MgAl3GaSi10Mo6 (P2_1/c, #14); ML-DFT-r2SCAN; lowest principal unscreened plasma frequency 1.26 eV
La6Th4Ge7S (P-4m2, #115); ML-DFT-r2SCAN; lowest principal unscreened plasma frequency 1.85 eV
Tb3Se4 (C2/m, #12); ML-r2SCAN+rVV10; lowest principal unscreened plasma frequency 2.67 eV
LaInPd2 (P4/mmm, #123); ML-DFT-r2SCAN; lowest principal unscreened plasma frequency 4.54 eV
Rh5AuGa4 (R-3m, #166); ML-DFT-r2SCAN; lowest principal unscreened plasma frequency 3.57 eV
Sc2GeTe (R-3m, #166); ML-DFT-r2SCAN; lowest principal unscreened plasma frequency 2.09 eV
Ti5CoZn4 (P4/mmm, #123); ML-DFT-r2SCAN; lowest principal unscreened plasma frequency 1.52 eV
Si2Mn (I4/mmm, #139); ML-DFT-r2SCAN; lowest principal unscreened plasma frequency 1.99 eV
Ca2Ag2Sn (C2/c, #15); ML-DFT-r2SCAN; lowest principal unscreened plasma frequency 1.84 eV
Ca6Mg4Ge5Rh10 (P4/mmm, #123); ML-DFT-r2SCAN; lowest principal unscreened plasma frequency 2.24 eV
Y3NiIn (P6_3/mmc, #194); ML-DFT-r2SCAN; lowest principal unscreened plasma frequency 1.98 eV
LaCo3Ge8BRh6 (P4/mmm, #123); ML-DFT-r2SCAN; lowest principal unscreened plasma frequency 1.82 eV
BaIr2SnSb (P21/m); ML-DFT-r2SCAN; lowest principal unscreened plasma frequency 2.39 eV
SrRh2P2 (C2/m, #12); ML-DFT-r2SCAN; lowest principal unscreened plasma frequency 2.86 eV
Ba2Sc8In2Ag5Ge2 (Imm2, #44); ML-DFT-r2SCAN; lowest principal unscreened plasma frequency 1.13 eV
YAl3Pd2Pt6 (Immm, #71); ML-DFT-r2SCAN; lowest principal unscreened plasma frequency 3.29 eV
NiHf3Ag (P-1, #2); ML-DFT-r2SCAN; lowest principal unscreened plasma frequency 2.29 eV
Ga8Pt3Ag (P4/mmm, #123); ML-DFT-r2SCAN; lowest principal unscreened plasma frequency 5.77 eV
BaSr3Au3 (Cmcm, #63); ML-DFT-r2SCAN; lowest principal unscreened plasma frequency 2.09 eV
Rh5SnN (P4/mmm, #123); ML-DFT-r2SCAN; lowest principal unscreened plasma frequency 4.27 eV
HfCoGe3 (P2_1/m, #11); ML-DFT-r2SCAN; lowest principal unscreened plasma frequency 2.20 eV
RbYPt4 (R-3m, #166); ML-DFT-r2SCAN; lowest principal unscreened plasma frequency 2.34 eV
Ni2Mg (I4/mmm); ML-DFT-r2SCAN; lowest principal unscreened plasma frequency 4.74 eV
Ba2CuPt3Te4 (Pm, #6); ML-DFT-r2SCAN; lowest principal unscreened plasma frequency 1.53 eV
Ca2Mg2Ag18IrPt (P3m1, #156); ML-DFT-r2SCAN; lowest principal unscreened plasma frequency 3.95 eV
Sr4Al3Co6Sn3Ir6 (Pmmn, #59); ML-DFT-r2SCAN; lowest principal unscreened plasma frequency 1.54 eV
BaAu4Si (Cmcm, #63); ML-DFT-r2SCAN; lowest principal unscreened plasma frequency 3.05 eV
Li2Cu3 (P-1, #2); ML-DFT-r2SCAN; lowest principal unscreened plasma frequency 5.74 eV
Sr3Pd3Al8 (Immm); ML-DFT-r2SCAN; lowest principal unscreened plasma frequency 2.94 eV
Mn2WAl (P4/mmm, #123); ML-DFT-r2SCAN; lowest principal unscreened plasma frequency 3.22 eV
Sc2Nb4Ga2Ir2Rh3 (I-4m2, #119); ML-DFT-r2SCAN; lowest principal unscreened plasma frequency 1.74 eV
Ga5Si (Cm, #8); ML-DFT-r2SCAN; lowest principal unscreened plasma frequency 7.47 eV